These calculated values have been blurred a little, so none is exact.

In the case of the W–H complex ($\mathrm{W_{Hf}}$–$\mathrm{H_{i}}$) in HfZrO$_4$ (Pc, an ordered alloy), the transition level above valence band (0/-1) from approximate PBE0 is about 3.85 eV.
For reference, the approximate DFT-r2SCAN transition level above valence band (-1/-2) for In on Si's site next to a vacancy of Si in diamond cubic Si (Fd-3m) is 0.43 eV.
Within approximate PBE0, the transition level above valence band (0/-1) for the C–O complex ($\mathrm{C_{B}}$–$\mathrm{O_{N}}$) in h-BN (P6$_3$/mmc) comes to 5.13 eV.
Here the transition level above valence band (+1/0) for the C–C complex ($\mathrm{C_{i}}$–$\mathrm{C_{i}}$) in cubic diamond (C) is given by approximate DFT-HSE06 as about 0.36 eV.
With approximate PBE0, the transition level above valence band (+2/0) for the N–N complex ($\mathrm{N_{O}}$–$\mathrm{N_{O}}$) in theta-Al$_2$O$_3$ (C2/m) is 1.7 eV.
Q: What is the approximate DFT-HSE06 transition level above valence band (-3/-4) for the Mg–vacancy complex ($\mathrm{Mg_{Si}}$–$\mathrm{V_{Si}}$) in 4H-SiC (P6$_3$mc) (remark: Mg_Si–v_Si(-3) can rearrange into a lower defect; Mg_Si–v_Si(-4) may not be converged; Mg_Si–v_Si can rearrange into a lower defect)? A: about 3.39 eV.
For the transition level above valence band (+2/+1) for the Fe–Li complex ($\mathrm{Fe_{Ga}}$–$\mathrm{Li_{i}}$) in beta-Ga$_2$O$_3$ (C2/m), the approximate DFT-r2SCAN value is about -0.09 eV.
We report the approximate DFT-HSE06 transition level above valence band (+1/0) for the Cl–O complex ($\mathrm{Cl_{S}}$–$\mathrm{O_{S}}$) in 2H-MoS$_2$ (P6$_3$/mmc) as 0.62 eV.
